Machine-learning estimates, not calculations

When N at a site normally held by O paired with a vacancy left by a missing Hf atom at nearest-neighbour distance in polar orthorhombic HfO2 is calculated with surrogate HSE06, the binding energy (positive if they attract) (N_O(-1) + v_Hf(-2) → N_O–v_Hf(-3)) is 1.45 eV. We ran ML-predicted HSE06 on a complex of an O vacancy and a Fe atom at an interstitial site in C-type Y2O3 and found that its association energy for v_O(-1) + Fe_i(0) → v_O–Fe_i(-1) is 0.84 eV. We ran ML-predicted HSE06 on Mo on the Sc site next to a H_i interstitial in cubic Sc2O3 [Ia-3] and found that its fixed-charge binding energy for Mo_Sc(+2) + H_i(+1) → Mo_Sc–H_i(+3) is -0.41 eV. We ran surrogate HSE06 on a C_O substitution next to a carbon atom at an interstitial site in quartz (SiO2) [P3221] and found that its stabilization energy of the pair in C_O(-1) + C_i(-1) → C_O–C_i(-2) is 2.13 eV. We ran ML-HSE06 on Ti on Zr's site next to W on Zr's site in m-ZrO2 and found that its binding energy of the complex formed via Ti_Zr(-1) + W_Zr(-1) → Ti_Zr–W_Zr(-2) is -0.07 eV. When the 1NN complex of a single Ge atom replacing In with Cl substituting for O in cubic In2O3 is calculated with ML-estimated HSE06, the binding energy (positive if they attract) (between neutral defects) is -0.34 eV. When a monovacancy next to vanadium at an interstitial site in diamond cubic silicon [Fd3̄m] is calculated with ML-predicted HSE06, the E_bind (E_F at midgap, > 0 is attractive) is 2.65 eV. We ran ML-estimated HSE06 on a single Cr interstitial directly beside Cu substituting for Ca in α-CaF2 and found that its binding energy of the +3 complex is 0.92 eV. We ran ML-predicted HSE06 on Sr replacing a Si atom next to a F atom at an interstitial site in 4H-SiC and found that its binding energy of the complex formed via Sr_Si(-1) + F_i(-1) → Sr_Si–F_i(-2) is 0.78 eV. When Mn on Ga's site next to interstitial vanadium (V, which isn't a vacancy) in wurtzite GaN [P63mc] is calculated with ML-estimated HSE, the pair binding energy (> 0 is attractive) for (Mn_{Ga}–vanadiumᵢ)⁺¹ from Mn_{Ga}⁻¹ + vanadiumᵢ⁺² is 1.88 eV. When the Cl_O substitutional defect and Ni substituting for Zn on neighbouring sites in wurtzite ZnO [P63mc] is calculated with surrogate HSE06, the neutral-state association energy is 0.12 eV. When the Ca-on-Al substitution paired with F occupying one O site at nearest-neighbour distance in θ-Al2O3 is calculated with surrogate HSE06, the fixed-charge binding energy for Ca_Al(-1) + F_O(-1) → Ca_Al–F_O(-2) is 0.58 eV. We ran surrogate HSE06 on Sc occupying one Ga site adjacent to Y on the Ga sublattice in zinc-blende GaSb [F-43m] and found that its charge-conserving binding energy for Sc_Ga(0) + Y_Ga(0) → Sc_Ga–Y_Ga(0) is -0.01 eV. We ran ML-estimated HSE06 on an yttrium atom occupying an aluminum site beside iron replacing an aluminum atom in wurtzite AlN [P63mc] and found that its binding energy in the neutral charge state is 0.09 eV. When O at a N site next to substitutional S on the N sublattice in β-Si3N4 [P63/m] is calculated with ML-estimated HSE06, the neutral-state association energy is 2.18 eV. We ran surrogate HSE06 on the first-neighbour pair formed by Ti on the Ga sublattice and N at an interstitial site in β-Ga2O3 and found that its Fermi-level-dependent binding energy at the host's own trapped hole's level is -1 eV. When the first-neighbour pair formed by S on the C sublattice and an interstitial O atom in C [Fd-3m] is calculated with surrogate HSE06, the neutral binding energy is 4.39 eV. When Nb on Hf's site next to a vacancy of O in zircon-type HfSiO4 is calculated with ML-estimated HSE06, the binding energy (positive if they attract) (Nb_Hf(+1) + v_O(0) → Nb_Hf–v_O(+1)) is 0.7 eV. When Cu on Mo's site next to interstitial H in bulk 2H-MoS2 is calculated with ML-estimated HSE06, the binding energy (positive if they attract) (between neutral defects) is 1.76 eV. We ran ML-estimated HSE06 on substitutional Sc on the Sn sublattice paired with Si at a Sn site in litharge-type SnO and found that its binding energy (positive if they attract) (Fermi level at the conduction band's bottom) is 0.11 eV. When a complex of hafnium replacing a lanthanum atom and a Se_O substitution in hexagonal La2O3 is calculated with ML-predicted HSE06, the energy gain upon Hf_La(+1) + Se_O(+4) → Hf_La–Se_O(+5) is 0.51 eV. When the Mg_Cu-W_Cu complex in Cu2O [Pn-3m] is calculated with surrogate HSE06, the binding energy of the pair in charge state +1 is 0.29 eV. We ran estimated HSE06 on Nb in place of one B atom next to interstitial O in h-BN [P63/mmc] and found that its binding energy at E_F = the conduction band's bottom is 1.45 eV. We ran ML-estimated HSE06 on the P-on-As substitution directly beside C on the As sublattice in zinc-blende GaAs [F-43m] and found that its binding energy associated with C_As(-1) + P_As(0) → C_As–P_As(-1) is -0.03 eV.